Surrogate-model predictions

Formula; Method; Remark; W_sep [J/m2]
K (110) [Im-3m]/LaSeF (10-12) [P6_3/mmc] interface; ML-r²SCAN+rVV10; this method failed a lab check: work of separation; 0.8
CaAg (111) [Cmcm]/V6Si5 (010) [Ibam] interface; ML-r²SCAN+rVV10; -; 2.1
P63/mmc Co(0001) on F-43m GaSb(111)A; ML-r²SCAN+rVV10; this method failed a lab check: work of separation; 2.2
Im-3m Na(110) on Cmcm TaB(001); ML-r²SCAN+rVV10; -; 1.3
Imm2 SrSi6N8(100) on C2/c LiTa3O8(010); ML-r²SCAN+rVV10; -; 2.5
BeAl2O4 (101) covered by Zr (0001); ML-r²SCAN+rVV10; this method failed a lab check: a work of adhesion's change between two substrates; 2.3
TiW (111) [Fd-3m] [bcc (111)]/InTe (111) [Fm-3m] interface; ML-r²SCAN+rVV10; -; 3.3
AcH2 (111) [Fm-3m]/V2GaC (0001) [P6_3/mmc] interface; ML-r²SCAN+rVV10; -; 2.3
BaPdS2 (110) [Cmcm]/BN (0001) [P6_3/mmc] interface; ML-r²SCAN+rVV10; -; 0.3
Fd-3m LuRh2(111) on I4/mmm TiAl3(001); ML-r²SCAN+rVV10; -; 4.6
I41/amd Mo2N(001) on Fm-3m Rh(100); ML-r²SCAN+rVV10; -; 4.2
ZrSiSe (001) [P4/nmm]/HfO2 (010) [Pbca] interface; ML-r²SCAN+rVV10; this method failed a lab check: work of separation; 1.1
LuS (100) [Fm-3m]/V (100) [Im-3m] interface; ML-r²SCAN+rVV10; -; 2.1
Cmcm SrSn(111) on I4/mmm Bi2O2Se(101); ML-r²SCAN+rVV10; this method failed a lab check: work of separation; 0.9
Ir(001) on PbWO4(101) (scheelite structure); ML-r²SCAN+rVV10; this method failed a lab check: a work of adhesion's change between two substrates; 0.9
Ni2B (101) [I4/mcm]/Ti (0001) [P6_3/mmc] interface; ML-r²SCAN+rVV10; -; 5.3